{"compound": "Ti3Te", "space_group": "I-4, tetragonal", "method": "ML-DFT (r2SCAN)", "maximum Drude plasma frequency [eV]": 1.41}
{"compound": "BaCa2Zn2", "space_group": "P4/mbm, tetragonal", "method": "ML-DFT (r2SCAN)", "maximum Drude plasma frequency [eV]": 3.20}
{"compound": "La5Nb5O17", "space_group": "Pmmm, orthorhombic", "method": "ML-DFT (r2SCAN)", "maximum Drude plasma frequency [eV]": 3.57}
{"compound": "Ag3Zn2In2", "space_group": "R-3m, rhombohedral", "method": "ML-DFT (r2SCAN)", "maximum Drude plasma frequency [eV]": 8.19}
{"compound": "La5Al10Cu12Pt6", "space_group": "Pbam, orthorhombic", "method": "ML-DFT (r2SCAN)", "maximum Drude plasma frequency [eV]": 3.98}
{"compound": "LaNi12Sn6", "space_group": "R-3m, rhombohedral", "method": "ML-DFT (r2SCAN)", "maximum Drude plasma frequency [eV]": 2.82}
{"compound": "Sc4Te4O", "space_group": "C2/m", "method": "ML-r2SCAN+rVV10", "maximum Drude plasma frequency [eV]": 2.68}
{"compound": "Mg15Ti6Co2Ag2", "space_group": "R3", "method": "ML-DFT (r2SCAN)", "maximum Drude plasma frequency [eV]": 2.00}
{"compound": "Zn3Ga3B2Rh14", "space_group": "R3m, rhombohedral", "method": "ML-DFT (r2SCAN)", "maximum Drude plasma frequency [eV]": 4.01}
{"compound": "Mn2Al5Si6Ni4", "space_group": "Aea2", "method": "ML-r2SCAN+rVV10", "maximum Drude plasma frequency [eV]": 3.16}
{"compound": "La2NiRh3Ga4", "space_group": "P-4m2, tetragonal", "method": "ML-DFT (r2SCAN)", "maximum Drude plasma frequency [eV]": 4.43}
{"compound": "Pu9Zn2Hg4Bi9", "space_group": "C2/c", "method": "ML-DFT (r2SCAN)", "maximum Drude plasma frequency [eV]": 1.10}
{"compound": "CaY2Rh4Bi3", "space_group": "P-4m2", "method": "ML-DFT (r2SCAN)", "maximum Drude plasma frequency [eV]": 3.06}
{"compound": "O2CuFe3", "space_group": "P4/mmm, tetragonal", "method": "ML-DFT (r2SCAN)", "maximum Drude plasma frequency [eV]": 3.17}
{"compound": "ScRu2Te", "space_group": "Pnma, orthorhombic", "method": "ML-DFT (r2SCAN)", "maximum Drude plasma frequency [eV]": 3.34}
{"compound": "Pd4AlGa5", "space_group": "P4/mmm, tetragonal", "method": "ML-DFT (r2SCAN)", "maximum Drude plasma frequency [eV]": 6.29}
{"compound": "TiPd9Sn2", "space_group": "P4/mmm, tetragonal", "method": "ML-DFT (r2SCAN)", "maximum Drude plasma frequency [eV]": 2.65}
{"compound": "AgNa2GeTe4", "space_group": "P2/m, monoclinic", "method": "ML-r2SCAN+rVV10", "maximum Drude plasma frequency [eV]": 3.51}
{"compound": "Ba2Sr4Ni15Ag9", "space_group": "Ibam, orthorhombic", "method": "ML-DFT (r2SCAN)", "maximum Drude plasma frequency [eV]": 2.76}
{"compound": "Al3MoIr2", "space_group": "Cmmm", "method": "ML-DFT (r2SCAN)", "maximum Drude plasma frequency [eV]": 5.23}
{"compound": "Ga4Fe", "space_group": "I4/mmm", "method": "ML-DFT (r2SCAN)", "maximum Drude plasma frequency [eV]": 5.39}
{"compound": "Ba3Mg12Ni6Ge2W4", "space_group": "Cm", "method": "ML-DFT (r2SCAN)", "maximum Drude plasma frequency [eV]": 2.75}
{"compound": "Mg3Ti4Al12Pt2", "space_group": "I4mm, tetragonal", "method": "ML-DFT (r2SCAN)", "maximum Drude plasma frequency [eV]": 3.13}
{"compound": "BNiZn", "space_group": "Pnma, orthorhombic", "method": "ML-DFT (r2SCAN)", "maximum Drude plasma frequency [eV]": 5.65}